Fe3GaSi2 in P212121; ML-r²SCAN; position of the reflectivity dip: 506 nm
Y4COSe2 in P2/m; ML-r²SCAN; position of the reflectivity dip: 513 nm
CaGaSb2 in I-42d; ML-r²SCAN+rVV10; position of the reflectivity dip: 538 nm
La3PAs2 in Immm; ML-r²SCAN+rVV10; position of the reflectivity dip: 529 nm
YNiAs2 in P4/nmm; ML-r²SCAN; position of the reflectivity dip: 461 nm
Zr16Sc6Sn7C7N in P-31m; ML-r²SCAN; position of the reflectivity dip: 530 nm
Sc5Zr3O8 in R-3m; ML-r²SCAN; position of the reflectivity dip: 566 nm
Zr6Zn3GaCu7Ag3 in P4/mmm; ML-r²SCAN; position of the reflectivity dip: 511 nm
Zr2TaCo2 in I4/mmm; ML-r²SCAN; position of the reflectivity dip: 498 nm
CaPdTaIn2 in I-4m2; ML-r²SCAN; position of the reflectivity dip: 510 nm
Ba2MgAu3Sb4 in P-4m2; ML-r²SCAN; position of the reflectivity dip: 634 nm
Hf3Te2 in I4/mmm; ML-r²SCAN+rVV10; position of the reflectivity dip: 562 nm
Y2LiAu3Si4 in P-4m2; ML-r²SCAN; position of the reflectivity dip: 612 nm
ZnRu5Ga4 in P63/mmc; ML-r²SCAN; position of the reflectivity dip: 489 nm
CaMn5Sn6 in Immm; ML-r²SCAN; position of the reflectivity dip: 447 nm
Y3TaN2 in Cmcm; ML-r²SCAN; position of the reflectivity dip: 486 nm
LaNiPdZn in I-4m2; ML-r²SCAN; position of the reflectivity dip: 539 nm
V5TiCo4 in Cm; ML-r²SCAN; position of the reflectivity dip: 536 nm
CuSnOS in P4/nmm; ML-r²SCAN+rVV10; position of the reflectivity dip: 622 nm
CaCo2Ge2 in I-43m; ML-r²SCAN; position of the reflectivity dip: 501 nm
SmGeCr in Imma; ML-r²SCAN; position of the reflectivity dip: 503 nm
Ni2Mo3B2N3 in I4/mmm; ML-r²SCAN; position of the reflectivity dip: 515 nm
Mg2Ni3Y in R-3m; ML-r²SCAN; position of the reflectivity dip: 437 nm
Y35Ga28Cu7Ir3Ru5 in P4/mmm; ML-r²SCAN; position of the reflectivity dip: 495 nm